At the ML-DFT (r2SCAN) level, Mg4MoO2Sc2Se7 in Pnma, orthorhombic shows a hole eff. mass of 1.85 m_e.

According to ML-DFT (r2SCAN), K8Na3LiTa12O36 in P21 has a compression modulus of 146 GPa.

According to ML-r²SCAN+rVV10, monolayer antimonene on Ag(111) has an unrelaxed work of separation W_sep of 0.90 J m⁻².

According to ML-r²SCAN+rVV10, Im-3m Cr (100)/Fm-3m ZrB12 (100) (remark: this method failed a lab check) has a work of separation of 4.33 J m⁻².

According to ML-r²SCAN+rVV10, Al(001) on Hf-ended SrHfO3(010) (orthorhombic perovskite structure) (remark: this method failed a lab check) has a work of separation of 1.21 J m⁻².

According to ML-DFT (r2SCAN), Au8In16OS7 in R-3m, rhombohedral has a free-carrier plasma frequency of 2.92 eV.

At the ML-DFT (r2SCAN) level, Fe4V in C2/c, monoclinic shows a direction-averaged coefficient of linear thermal expansion (CLTE) at room temperature of 10.4 ppm/K.

At the ML-DFT (r2SCAN) level, CaMg6Sr5 in Immm, orthorhombic shows an estimated E_gap of 0.00 eV.

According to ML-r²SCAN with HSE06 band edges, an O-site vacancy (VO) in O2Sc in P2_1/c, monoclinic (growth conditions most conducive to defect formation) (remark: further charges may be stable) has a formation energy with the Fermi level at midgap of 0.56 eV.

At the ML-r²SCAN+rVV10 with HSE06 band edges level, the Fd-3m LiZn (111)/Pm-3m SrZrO3 (100) interface (remark: this method failed a lab check) shows a barrier height Φ_Bn of 1.10 eV.

According to ML-r²SCAN with HSE06 band edges, V2Ga5 on a diamond (100) substrate (remark: this method failed a lab check) has a barrier height Φ_Bn of 4.16 eV.

According to ML-r²SCAN+rVV10 with HSE06 band edges, TiC (100)/single-layer WSSe (S side down) (remark: this method failed a lab check) has a barrier height Φ_Bn of 0.58 eV.

At the ML-DFT (r2SCAN) level, F7NbRb2 in C2/c, monoclinic shows a hole eff. mass of 35 m_e.

According to an ML model of the study of adsorption in HSE06+D4 (starting from r²SCAN's structures), CoRuSnV(331) in F-43m, cubic has a HSE06-D4 E_ad of H of -0.93 eV.

According to ML-DFT (r2SCAN), Pd5Pt6Al in P21/m has a heat of formation of -0.26 eV per atom.

According to ML-DFT (r2SCAN), a single nickel impurity atom in Pd has a ΔH_sol (elemental solute reference) of 0.03 eV.

According to ML-hybrid DFT (HSE06), KBaCrH6 in P-1 has an estimated E_gap of 4.35 eV.

At the ML-r²SCAN+rVV10 level, P7Sb14Sc28Se11Sn3 in P2/m, monoclinic shows an estimated E_gap of 0.00 eV.

According to ML-r²SCAN+D3, amorphous Mg15Se85 (remark: a learned potential made the glass) has a formation energy per atom of -0.19 eV per atom.

According to ML-r²SCAN+rVV10, Na2S2TeZr in Cmcm, orthorhombic has an estimated E_gap of 1.25 eV.

At the ML-r²SCAN+rVV10 with HSE06 band edges level, Pbam Bi2Al4O9 (001) on top of F-43m ZnTe (110) shows a barrier height for holes going from Bi2Al4O9 to ZnTe of -1.95 eV.

According to ML-r²SCAN with hybrid band edges, an amorphous GexSi1−xO2 (x = 0.7)/AlGaAs2 stack (remark: a learned potential made the glass; this method failed a lab check) has a conduction band offset (Ge0.7Si0.3O2 relative to AlGaAs2) of 0.81 eV.

At the ML-DFT (r2SCAN) level, AcMn2Ni in Cmcm, orthorhombic shows a compression modulus of 59 GPa.

According to ML-RPBE, C29TaTi8Zr21(310) in Pm-3m, cubic has an E_ads(H) from RPBE of -0.72 eV.

According to ML-r²SCAN+rVV10, amorphous Ga17P49Se34 (remark: a learned potential made the glass) has a dens. of 3.71 g/cm³.

According to ML-DFT (r2SCAN), a crystalline MoWC2 electrode on amorphous ZrO2 (remark: a learned potential made the glass) has an unrelaxed work of separation of 1.54 J m⁻².

According to ML-r²SCAN+rVV10, AsAuBa2(311) in Fm-3m, cubic has a surface formation energy of 0.69 J m⁻².

At the ML-r²SCAN+rVV10 with HSE06 band edges level, Sb incorporated on the Br sublattice (SbBr) in Br3IrSe6 in R-3c, rhombohedral (remark: further charges may be stable) shows an acceptor ionization energy (-/0) of 1.14 eV.

According to ML-r²SCAN with HSE06 band edges, F incorporated on the O sublattice (FO) in LuNbO4 in P2/c, monoclinic (growth conditions most conducive to defect formation) (remark: further charges may be stable) has a formation energy with the Fermi level at midgap of -0.77 eV.

At the ML-r²SCAN+U+rVV10 level, Cl3FNiTl2 in Pm, monoclinic shows an estimated E_gap of 2.59 eV.

According to ML-r²SCAN with HSE06's shift, amorphous As39Sb8Te26Se27 (remark: a learned potential made the glass; this method failed a lab check) has an estimated Tauc gap of 0.96 eV.

According to ML-r²SCAN+rVV10, amorphous Si0.59Al0.25Zr0.16O1.607N0.179 (remark: a learned potential made the glass) has a tensile modulus of 97 GPa.